Output of a DFT surrogate for real and hypothetical materials (not calculations):

With ML-r2SCAN+U, we obtain for Cs4Ba6Cd4Si3O21 [P-1] (at a temperature of 300 K) a median phonon lifetime (heat-carrying modes) of 5.1 ps. Calculations on InSb3O6(PO4)2 [P1] (at a temperature of 300 K) with ML-r2SCAN+rVV10 yield a median phonon lifetime (heat-carrying modes) of 11.4 ps. With ML-r2SCAN+rVV10, we obtain for BaSe2 [I4/mcm] (at a temperature of 300 K) a median phonon lifetime (heat-carrying modes) of 6.9 ps. Calculations on Sr2YInS5 [Cmc21] (at 300 K) with ML-r²SCAN yield a median phonon lifetime (heat-carrying modes) of 7.2 ps. With ML-r2SCAN+rVV10, we obtain for Cs5SiAs3 [Pnma] (at a temperature of 300 K) a median phonon lifetime (heat-carrying modes) of 6.8 ps. With ML-r2SCAN+rVV10, we obtain for InYS3 [Cmc21] (at a temperature of 300 K) a median phonon lifetime (heat-carrying modes) of 23.0 ps. With ML-r2SCAN+rVV10, we obtain for CaCd2BiAs [P3m1] (at a temperature of 300 K) a median phonon lifetime (heat-carrying modes) of 16.0 ps. With ML-r2SCAN+U, we obtain for BaIn4O9 [P2/c] (at a temperature of 300 K) a median phonon lifetime (heat-carrying modes) of 7.1 ps. Calculations on Sr2RuO6I [P4/nmm] (at a temperature of 300 K) with ML-r²SCAN yield a median phonon lifetime (heat-carrying modes) of 4.5 ps. Calculations on Tb2Se4O11 [C2/c] (at 300 K) with ML-r²SCAN yield a median phonon lifetime (heat-carrying modes) of 9.3 ps. Calculations on As2OS2 [P21/c] (at a temperature of 300 K) with ML-r2SCAN+rVV10 yield a median phonon lifetime (heat-carrying modes) of 11.6 ps. With ML-r2SCAN+rVV10, we obtain for ZnBeSe2 [P-1] (at a temperature of 300 K) a median phonon lifetime (heat-carrying modes) of 51 ps.